Estimated by a model fitted to DFT

ML-r2SCAN+rVV10 run on cubic ThTe(100) grown on tetragonal V₃B₂(110) finished: work of separation = 4.3 J/m²
ML-r2SCAN+rVV10 run on orthorhombic V₃B₄(001) grown on 6H SiC(10-10) (remark: this method failed a lab check: work of separation) finished: work of separation = 5.01 J/m²
ML-r2SCAN+rVV10 run on tetragonal Ta₂Ni(110) grown on rhombohedral B(10-11) (remark: this method failed a lab check: work of separation) finished: work of separation = 6.16 J/m²
ML-r2SCAN+rVV10 run on Fm-3m MnO(100) on Pa-3 ZnSe2(100) finished: work of separation = 0.67 J/m²